Surrogate-model predictions for known or invented materials (not simulated directly)

ML-r2SCAN predicts that CdBeS2 (I-42d) has a r2SCAN gap without SOC of 3.02 eV.